Estimated by a model fitted to DFT

formula & method & remark & work of separation W_sep [J m-2] \\
\hline
RuSb2(010) on a CaGeN2(110) substrate & ML-estimated r2SCAN+rVV10 & - & 0.8 \\
MoSi2(101) on a hexagonal Si3N4(10-10) substrate & ML-estimated r2SCAN+rVV10 & this method failed a lab check: work of separation & 2.5 \\
Pnnm CrB4(001) on P42/mnm ZnF2(101) & ML-estimated r2SCAN+rVV10 & this method failed a lab check: work of separation & 1.6 \\
Ru(10-10) on a WS2(0001) substrate & ML-estimated r2SCAN+rVV10 & this method failed a lab check: work of separation & 1.6 \\
ScPdSb(100) on a c-BN(111)A substrate & ML-estimated r2SCAN+rVV10 & - & 2.1 \\
zinc blende-structured BN(110)/In(101) interface & ML-estimated r2SCAN+rVV10 & this method failed its lab check & 0.6 \\
CaAg(001) on a CoSi2(111) substrate & ML-estimated r2SCAN+rVV10 & - & 2.2 \\
cubic GeTe(110) on an AgAlSe2(101) substrate & ML-estimated r2SCAN+rVV10 & - & 0.4 \\
Fm-3m NbC(100) on P63/mmc BaAgSb(10-12) & ML-estimated r2SCAN+rVV10 & this method failed a lab check: work of separation & 1 \\
CuS2(100) on a Nb3Sn(100) substrate & ML-estimated r2SCAN+rVV10 & - & 3.8 \\
P6/mmm ThNi2(10-10) on Fddd Sc2Te3(001) & ML-estimated r2SCAN+rVV10 & this method failed a lab check: work of separation & 2.2 \\
Ta(110) on KBr(001) (rock salt structure) & ML-estimated r2SCAN+rVV10 & this method failed a lab check: a work of adhesion's change between two substrates & 0.5 \\
LaGaO3(001) on a NdAlO3(10-14) substrate & ML-estimated r2SCAN+rVV10 & - & 3.2 \\
Fm-3m NaH(100) on R-3m SrCN2(11-20) & ML-estimated r2SCAN+rVV10 & - & 0.4 \\
C2/m Ni3Sn4(001) on I41/amd Sn(100) & ML-estimated r2SCAN+rVV10 & - & 1.4 \\
AlWO4(20-1) on an InN(11-20) substrate & ML-estimated r2SCAN+rVV10 & - & 0.9 \\